Predictions of a model fitted to DFT for known or invented materials (not first-principles results)

ML-r2SCAN gives the (100) facet of InSb₉As₄O₂₁ (Pnma) an ionization potential (IP) of 5.51 eV.
ML-r2SCAN+rVV10 gives the (0001) facet of CeSeCl₂ (P6₃/mmc) an ionization potential (IP) of 6.96 eV.
ML-r2SCAN gives the (0001) facet of ThPH (R3̄m) an ionization potential (IP) of 4.34 eV.
ML-r2SCAN gives the (010) facet of Fe₂ScSe₄ (P1̄) an ionization potential (IP) of 5.41 eV.
ML-r2SCAN+rVV10 gives the (114) facet of Li₂Mg₁₀N₃F₁₃ (I4/mmm) an ionization potential (IP) of 4.32 eV.
ML-r2SCAN+rVV10 predicts that the (010) surface of GeH2S (Amm2) has an ionization potential (IP) of 5.95 eV.
ML-r2SCAN predicts that the (111) facet of zinc orthostannate (Cmmm) has an ionization potential (IP) of 6.37 eV.
ML-r2SCAN gives the (0001) facet of sodium fluoride (P6₃/mmc) an ionization potential (IP) of 7.51 eV.
ML-r2SCAN gives the (100) facet of AgCuIn₂S₄ (P2₁) an ionization potential (IP) of 5.41 eV.
ML-r2SCAN gives the (111) facet of potassium hexafluoroantimonate(V) (Fm3̄m) an ionization potential (IP) of 9.76 eV.
ML-r2SCAN+rVV10 gives the (100) surface of Gd2Sn2O7 (Fd-3m) an ionization potential (IP) of 4.82 eV.
ML-r2SCAN gives the (010) facet of AGSe (Pmc2₁) an ionization potential (IP) of 5.28 eV.
ML-r2SCAN gives the (100) facet of CaGaAlSe₄ (I4̄) an ionization potential (IP) of 6.37 eV.
ML-r2SCAN gives the (010) facet of Rb₂GeP₂ (Ibam) an ionization potential (IP) of 2.57 eV.
ML-r2SCAN+rVV10 predicts that the (130) facet of Sr₂Y₂Se₅ (Cmcm) has an ionization potential (IP) of 4.86 eV.
ML-r2SCAN predicts that the (112̄0) facet of Rb₃TcO₅ (P3̄) has an ionization potential (IP) of 4.13 eV.
ML-r2SCAN gives the (010) facet of KLi₂AlGeS₅ (Cc) an ionization potential (IP) of 5.49 eV.
ML-r2SCAN gives the (100) surface of NaAuGe2Cl6 (Pa-3) an ionization potential (IP) of 7.53 eV.
ML-r2SCAN gives the (001) facet of Na₂Li₂SiO₄ (P1̄) an ionization potential (IP) of 4.57 eV.
ML-r2SCAN predicts that the (010) facet of InAlSiS₄ (I222) has an ionization potential (IP) of 6.23 eV.
ML-r2SCAN gives the (110) surface of Ca4SnSe2O3 (P4/nmm) an ionization potential (IP) of 3.44 eV.
ML-r2SCAN predicts that the (110) facet of NdAcBe₂O₅ (Pbcm) (remark: 4f levels left out) has an ionization potential (IP) of 5.07 eV.
ML-r2SCAN+rVV10 gives the (101̄1) facet of barium carbonate (R3̄c) an ionization potential (IP) of 4.93 eV.
ML-r2SCAN gives the (100) facet of K₃Bi(PO₄)₂ (P2₁/m) an ionization potential (IP) of 4.91 eV.
ML-r2SCAN+rVV10 gives the (010) surface of Ca3As4 (Fdd2) an ionization potential (IP) of 3.85 eV.
ML-r2SCAN gives the (100) facet of Pr₂NbSbO₈ (I4̄m2) (remark: 4f levels left out) an ionization potential (IP) of 7.17 eV.
ML-r2SCAN predicts that the (112̄0) facet of Cu₄GeO₆ (R3̄c) has an ionization potential (IP) of 5.96 eV.
ML-r2SCAN predicts that the (111) surface of NaSrCaTiO4F (Fmmm) has an ionization potential (IP) of 4.90 eV.
ML-r2SCAN predicts that the (101̄) facet of SrBe(CO₃)₂ (C2/c) has an ionization potential (IP) of 6.74 eV.
ML-r2SCAN predicts that the (311) facet of C₁₂H₈Ag₂N₄ (C2/c) has an ionization potential (IP) of 5.56 eV.
ML-r2SCAN gives the (112̄) facet of Tl₃ScO₃ (C2/m) an ionization potential (IP) of 4.63 eV.
ML-r2SCAN+U+rVV10 gives the (010) facet of TeHPO₃·H₂O (Cc) an ionization potential (IP) of 6.85 eV.